{"formula": "tetragonal Pt2TaMgSb2", "sg": "No. 122", "xc": "ML-DFT-r2SCAN", "interband ε_2 at 3 eV": 17.6}
{"formula": "orthorhombic Pd3GaMo2", "sg": "No. 65", "xc": "ML-DFT-r2SCAN", "interband ε_2 at 3 eV": 20.0}
{"formula": "tetragonal InGaZn4", "sg": "No. 123", "xc": "ML-DFT-r2SCAN", "interband ε_2 at 3 eV": 7.8}
{"formula": "orthorhombic Zn6ZrMg5", "sg": "No. 71", "xc": "ML-DFT-r2SCAN", "interband ε_2 at 3 eV": 15.4}
{"formula": "AuZn6Al2", "sg": "C2/m", "xc": "ML-DFT-r2SCAN", "interband ε_2 at 3 eV": 17.4}
{"formula": "orthorhombic ThY2N3", "sg": "No. 71", "xc": "ML-DFT-r2SCAN", "interband ε_2 at 3 eV": 1.84}
{"formula": "tetragonal AgWSr2N", "sg": "No. 123", "xc": "ML-DFT-r2SCAN", "interband ε_2 at 3 eV": 6.97}
{"formula": "orthorhombic Ga3BaCa4", "sg": "No. 25", "xc": "ML-DFT-r2SCAN", "interband ε_2 at 3 eV": 5.68}
{"formula": "monoclinic Zn7Co5SiPt", "sg": "No. 12", "xc": "ML-DFT-r2SCAN", "interband ε_2 at 3 eV": 11.7}
{"formula": "tetragonal BiAlK", "sg": "No. 129", "xc": "ML-DFT-r2SCAN", "interband ε_2 at 3 eV": 13.3}
{"formula": "tetragonal ZnScY2O", "sg": "No. 123", "xc": "ML-DFT-r2SCAN", "interband ε_2 at 3 eV": 9.1}
{"formula": "Sr3GaO2", "sg": "I4mm", "xc": "ML-DFT-r2SCAN", "interband ε_2 at 3 eV": 3.02}
{"formula": "ZrMoAl", "sg": "Pnma", "xc": "ML-DFT-r2SCAN", "interband ε_2 at 3 eV": 18.8}
{"formula": "orthorhombic Co3Mg2P", "sg": "No. 65", "xc": "ML-DFT-r2SCAN", "interband ε_2 at 3 eV": 10.6}
{"formula": "ZnSbN", "sg": "Cm", "xc": "ML-r²SCAN+rVV10", "interband ε_2 at 3 eV": 5.42}
{"formula": "monoclinic Si3P2Pt9Au5N6", "sg": "No. 5", "xc": "ML-DFT-r2SCAN", "interband ε_2 at 3 eV": 11.5}
{"formula": "monoclinic InPt2Ag8", "sg": "No. 12", "xc": "ML-DFT-r2SCAN", "interband ε_2 at 3 eV": 7.31}
{"formula": "tetragonal La4Sb2O", "sg": "No. 139", "xc": "ML-r²SCAN+rVV10", "interband ε_2 at 3 eV": 8.7}
{"formula": "orthorhombic CuBa4S3", "sg": "No. 47", "xc": "ML-r²SCAN+rVV10", "interband ε_2 at 3 eV": 1.44}
{"formula": "monoclinic Ga4In2Ca3", "sg": "No. 12", "xc": "ML-DFT-r2SCAN", "interband ε_2 at 3 eV": 15.4}
{"formula": "hexagonal Ni6Zn2Mn2CeNa", "sg": "No. 191", "xc": "ML-r²SCAN+rVV10", "interband ε_2 at 3 eV": 12.4}
{"formula": "TaMoMn4", "sg": "F-43m", "xc": "ML-DFT-r2SCAN", "interband ε_2 at 3 eV": 21.9}
{"formula": "triclinic Mo4Sc9Hf3N4", "sg": "No. 1", "xc": "ML-DFT-r2SCAN", "interband ε_2 at 3 eV": 13.7}
{"formula": "tetragonal Al4Rh2La", "sg": "No. 139", "xc": "ML-DFT-r2SCAN", "interband ε_2 at 3 eV": 12.2}
{"formula": "tetragonal PdYBC", "sg": "No. 129", "xc": "ML-DFT-r2SCAN", "interband ε_2 at 3 eV": 11.0}
{"formula": "trigonal Ga17CrZn4Al2Ti4", "sg": "No. 156", "xc": "ML-DFT-r2SCAN", "interband ε_2 at 3 eV": 24.5}
{"formula": "orthorhombic Ga6Ca5Y", "sg": "No. 71", "xc": "ML-DFT-r2SCAN", "interband ε_2 at 3 eV": 8.9}
{"formula": "tetragonal Pt9Cr2Sb", "sg": "No. 123", "xc": "ML-DFT-r2SCAN", "interband ε_2 at 3 eV": 19.5}
{"formula": "Pb4In15Zn", "sg": "P-62m", "xc": "ML-DFT-r2SCAN", "interband ε_2 at 3 eV": 6.88}
{"formula": "trigonal ZnCu4Pd7", "sg": "No. 164", "xc": "ML-DFT-r2SCAN", "interband ε_2 at 3 eV": 9.9}
{"formula": "Y6Sc5Fe8Ge4Bi8C6", "sg": "I4/mmm", "xc": "ML-DFT-r2SCAN", "interband ε_2 at 3 eV": 14.3}
{"formula": "orthorhombic Zn4YLa2Si4", "sg": "No. 71", "xc": "ML-DFT-r2SCAN", "interband ε_2 at 3 eV": 16.4}